# Values estimated by a neural network for possibly hypothetical materials (not simulated directly)

Calculations on orthorhombic Ti$_{3}$AlN [#63] with ML-r²SCAN yield a room-temperature resistivity of 27.2 μΩ·cm. Calculations on non-crystalline As$_{26}$Se$_{36}$Te$_{38}$ with ML-r2SCAN+D3 (remark: a learned potential made the glass) yield an estimated bandgap without tail states of 1.19 eV. Calculations on the cubic Ca(100)/orthorhombic BaGeO$_{3}$(001) interface with ML-r2SCAN+rVV10 (remark: this method failed a lab check) yield a work of interfacial separation of 0.82 J/m2. Calculations on non-crystalline As$_{56}$In$_{22}$Ta$_{22}$ with ML-r²SCAN (remark: a learned potential made the glass) yield a static dielectric constant of 21.8. With ML-r2SCAN+rVV10 with HSE06 band edges, we obtain for monoclinic CaGa$_{4}$O$_{7}$(100) covered by fcc Pt(100) (remark: this method failed a lab check) an n-type Schottky barrier of 1.98 eV. Calculations on orthorhombic Hf$_{3}$AuC [#74] with ML-r²SCAN yield an estimated bandgap energy of 0.00 eV. With ML-r²SCAN, we obtain for non-crystalline Ga$_{0.56}$Si$_{0.24}$W$_{0.11}$Zn$_{0.09}$O$_{1.74}$ (remark: a learned potential made the glass) a static dielectric constant of 8.6. With ML-r2SCAN+rVV10 with HSE06 band edges, we obtain for P4/mmm TiAl(101) on R-3m Al4C3(0001) (remark: this method failed a lab check) an n-type Schottky barrier of 0.69 eV.